Formula  Symmetry  Case  Method  Remark  Result
amorphous La<sub>2</sub>O<sub>3</sub>–SiO<sub>2</sub>–TiO<sub>2</sub> (28.2 mol% La<sub>2</sub>O<sub>3</sub>, 48.7 mol% SiO<sub>2</sub>, 23.1 mol% TiO<sub>2</sub>)  -  -  ML-r2SCAN meta-GGA  a learned potential made the glass  energy of formation (E<sub>form</sub>) -3.36 eV atom⁻¹
CsCl-type SmRh(100)/tetragonal Cu<sub>2</sub>S(101) junction  -  -  ML-r2SCAN+rVV10  this method failed a lab check  W<sub>sep</sub> 2.93 J m-2
Si13N2  R-3m  (01-15) surface  ML-r2SCAN meta-GGA  -  work function φ 4.77 eV
Ca<sub>2</sub>Ba<sub>3</sub>O<sub>5</sub>  P-3m1  O vacancy (V<sub>O</sub>) diffusion, ion charge: -2, path: the easiest  ML-HSE06 on a learned potential's paths  -  activation energy for migration 0.71 eV
largely disordered CdTc gate on a-ZrO<sub>2</sub>  -  -  ML-r2SCAN meta-GGA  a learned potential made the glass; this method failed a lab check  effective metal work function 3.91 eV
Na<sub>4</sub>OCNI<sub>3</sub>  Pnma  -  ML-HSE06 hybrid DFT  -  estimated energy gap 5.04 eV
SnRh (201) surface  C2/m  -  ML-r2SCAN+rVV10  -  surface energy per unit area 1.58 J m-2
cesium magnesium tribromide  Cmcm, no. 63  -  ML-r2SCAN+rVV10  -  bulk modulus 22.6 GPa
NiCrO<sub>5</sub>As  P2<sub>1</sub>2<sub>1</sub>2<sub>1</sub>  -  ML-r2SCAN+U  -  estimated energy gap 2.13 eV
β-In<sub>0.25</sub>Al<sub>0.75</sub>GaO<sub>3</sub>–β-Al<sub>0.5</sub>In<sub>0.25</sub>Ga<sub>1.25</sub>O<sub>3</sub> heterointerface on β-In<sub>0.5</sub>Ga<sub>1.5</sub>O<sub>3</sub>(010)  -  -  an ML model of a dielectric-dependent hybrid + spin-orbit coupling  this method failed a lab check  conduction band offset ΔE<sub>c</sub> (positive if lower in β-Al<sub>0.75</sub>In<sub>0.25</sub>GaO<sub>3</sub>) -0.26 eV
ScRh on Ga<sub>2</sub>AsSb(110)  -  -  ML-r2SCAN meta-GGA  -  specific interface energy γ<sub>i</sub> 0.37 J m-2
monolayer WSSe (Se side down) on Ti2CCl2  -  -  ML-r2SCAN+rVV10  -  unrelaxed interfacial cleavage energy 0.29 J m-2
amorphous Ca<sub>75</sub>Nb<sub>17</sub>Co<sub>8</sub>  -  -  ML-r2SCAN meta-GGA  a learned potential made the glass  formation energy relative to the pure elements 0.18 eV atom⁻¹
SnZn<sub>2</sub>GeN<sub>4</sub>  Pna2<sub>1</sub>  -  ML-r2SCAN and r2SCAN+rVV10  -  high-frequency dielectric constant ε<sub>∞</sub> 6.18
Ba2Zr10Sc3P10  P-4m2  -  ML-r2SCAN meta-GGA  -  shear modulus G 55 GPa
NaClO4  P21/m  -  ML-r2SCAN+rVV10  -  formation enthalpy -0.66 eV atom⁻¹
Al<sub>4</sub>BaO<sub>7</sub>  Pmn2<sub>1</sub>  Si-for-Al substitution (Si<sub>Al</sub>)  ML-r2SCAN with HSE06 band edges  further charges may be stable  charge-state transition level (+1/0) referenced to the VBM 5.82 eV
MoC (100) surface  Fm-3m  -  ML-r2SCAN meta-GGA  -  O adsorption energy (r2SCAN) 0.11 eV
Sr2Rh  Pmc21  (100) surface  ML-r2SCAN meta-GGA  -  work function φ 2.39 eV
GaSc<sub>2</sub>N<sub>3</sub>  Cmc2<sub>1</sub>  300 K  ML-r2SCAN meta-GGA  -  lattice thermal conductivity without isotope scattering 31.8 W/(m·K)
PbBi<sub>4</sub>TlYSe<sub>9</sub>  P2<sub>1</sub>/m  -  ML-r2SCAN+rVV10  -  hole effective mass 0.64 m_0
PtTa  Cmcm  -  ML-r2SCAN meta-GGA  -  ħω_p 4.63 eV
PaCo<sub>2</sub>TlO<sub>6</sub> (011) surface  Cmcm  -  ML-RPBE  -  E<sub>ads</sub>(O) from RPBE 2.35 eV
Cd<sub>2</sub>Mg<sub>2</sub>OF<sub>6</sub>  Fd-3m  -  ML-r2SCAN+rVV10  -  formation enthalpy -3.00 eV atom⁻¹
Mo<sub>2</sub>PdC<sub>3</sub> (11-20) surface  P-6m2  -  ML-r2SCAN meta-GGA  -  surface energy per unit area 3.06 J m-2
GaAu<sub>3</sub>BaS<sub>4</sub>  Pc  neutral Ga vacancy (V<sub>Ga</sub>), Ga-rich limit  ML-r2SCAN meta-GGA  -  ΔE<sub>f</sub> 3.87 eV
CuNiBaF<sub>6</sub>  Imma  -  ML-r2SCAN+U  -  estimated energy gap 2.04 eV
amorphous SiO<sub>2</sub>/HfO<sub>2</sub> stack with an oxide layer whose cations are 50% gadolinium and 50% uranium  -  -  ML-r2SCAN meta-GGA  a learned potential made the glass; this method failed a lab check; the HfO2 is largely crystalline  shift in threshold voltage -0.226 V
monolayer BiOBr on Ta2Se  -  -  ML-r2SCAN+rVV10  -  unrelaxed interfacial cleavage energy 0.27 J m-2
C<sub>13</sub>H<sub>13</sub>NO<sub>3</sub>S  P2<sub>1</sub>  -  ML-HSE06 hybrid DFT  -  formation enthalpy -0.18 eV atom⁻¹
EuMn(PO4)2  C2/m  -  ML-HSE06 hybrid DFT  -  estimated energy gap 1.69 eV
amorphous W<sub>73</sub>Al<sub>19</sub>Nb<sub>8</sub>  -  -  ML-r2SCAN meta-GGA  a learned potential made the glass  material density 15.12 g cm⁻³